Machine-learning estimates, not calculations

formula, method, remark, separation work [J/m^2]
I4/mmm Ba2SnO4(001) on R-3m Ba2PCl(10-14), ML-estimated r2SCAN+rVV10, -, 0.57
LaZn₅ (101̄0) (P6/mmm)/Ba₂NF (101̄4) (R3̄m) junction, ML-estimated r2SCAN+rVV10, this method failed a lab check: work of separation, 1.49
Pd₇Se₂ (001) (P2₁/c)/LaMg (100) (Pm3̄m) junction, ML-estimated r2SCAN+rVV10, -, 4.48
P42/mnm CoGa3(100) on Fm-3m Cu(110), ML-estimated r2SCAN+rVV10, -, 2.75
Zr₃Te (100) (I4̄)/nickel subsulfide (101̄1) (R32) junction, ML-estimated r2SCAN+rVV10, -, 2.82
I4/mmm Pa(110) on Cmcm TiSi2(001), ML-estimated r2SCAN+rVV10, -, 3.45
lithium (111) (Im3̄m)/SrPd₂ (111) (Fd3̄m) junction, ML-estimated r2SCAN+rVV10, -, 1.76
Ru₅Si₃ (010) (Pbam)/Mg₂NF (101) (I4₁/amd) junction, ML-estimated r2SCAN+rVV10, this method failed a lab check: work of separation, 1.39
lithium sulfide (110) (Fm3̄m)/zinc tin phosphide (110) (I4̄2d) junction, ML-estimated r2SCAN+rVV10, -, 1.2
V₈N (110) (P4₂/mnm)/NiMnSb (110) (F4̄3m) junction, ML-estimated r2SCAN+rVV10, -, 3.44
I4/mcm Cr5B3(101) on Pm-3m NdHg(100), ML-estimated r2SCAN+rVV10, -, 3.73
P-31c Ti6O(0001) on I4/mmm In(101), ML-estimated r2SCAN+rVV10, -, 2.76
P-4m2 Ga2AsP(100) [zincblende (110)] on Pmc21 AlGaN2(100) [wurtzite (11-20)], ML-estimated r2SCAN+rVV10, -, 1.43
beryllium (0001) (P6₃/mmc)/trimolybdenum silicide (111) (Pm3̄n) junction, ML-estimated r2SCAN+rVV10, -, 3.98
molybdenum mononitride (112̄0) (P6₃mc)/ScPd₃ (110) (Pm3̄m) junction, ML-estimated r2SCAN+rVV10, -, 3.22
Ta₂Se (001) (P4/nmm)/dimolybdenum nitride (001) (I4₁/amd) junction, ML-estimated r2SCAN+rVV10, -, 1.15